All results below come from a machine-learned surrogate that estimates what the named method would give; none is a calculation or measurement. Some random noise has been added.

The entry for antifluorite-type Na2O(111) covered first with a sheet density of 3.8e14 N atoms per cm² and then with Ir(001) (remark: not checked against measurements) records the estimated r2SCAN interfacial work of separation (both surfaces relaxed, impurity retained by the one that binds it more strongly) as 0.4 J/m2.
As for Sb on the Si sublattice placed at the SrSi-on-Si(110) interface (remark: an idealized interface), the dopant segregation energy (positive if the dopant prefers the semiconductor interior to every interface site) with estimated r2SCAN comes out at -1.6 eV.
In the estimated HSE06 description of an extra vanadium atom between lattice sites paired with the Pt-on-Si substitution at nearest-neighbour distance in SiGe, ordered as zinc blende (the real alloy is random) (remark: all defects neutral), the pair binding energy is 1.48 eV.
What does estimated HSE06 give for the pair binding energy of a complex of Co on a host lattice site and substitutional Sb at nearest-neighbour separation in Ge (Fd-3m) (remark: all defects neutral)? about 1.3 eV.
In this work, the pair binding energy (energy of the isolated neutral defects minus that of the neutral pair) for one Cl atom in place of a host Sb atom with one B atom in an interstitial position as its nearest neighbour in zinc-blende GaSb at the estimated HSE06 level is 2.59 eV.
Estimated HSE06 predicts the pair binding strength (energy by which the neutral pair lies below its separate neutral constituents) for a pair of adjacent defects in Ge comprising an interstitial Al atom and substitutional Ga on the Ge site to be about 1.2 eV.
At the estimated HSE06 level, the neutral binding energy (referenced to the two isolated neutral defects, positive if pairing is favoured) for Si (Fd-3m) containing the Al_i defect and interstitial Mo as nearest neighbours is 1.0 eV.
With exchange and correlation described by estimated HSE06, the pair binding energy (energy of the isolated neutral defects minus that of the neutral pair) for a pair of adjacent defects in Ge (Fd-3m) comprising an extra Ta atom between lattice sites and Zn at an interstitial site is about 1.1 eV.
Going by estimated r2SCAN+rVV10, the interfacial work of separation (both surfaces relaxed, impurity retained by the one that binds it more strongly) for a layer of TiN(001) on a substrate of molybdenum disilicide-type MoSi2(001) with 0.20 ML of C sandwiched between them (remark: this method has passed no lab check, and failed one on pairs that react) should be 2.1 J/m².
System: In(101) bonded to NbB(010) (CrB structure) with P at 1/4 monolayer coverage in between (remark: this method has passed no lab check, and failed one on pairs that react); functional: estimated r2SCAN+rVV10; separation energy per unit area (after relaxation, impurity kept on the side that minimizes the energy): about 1.89 J/m2.
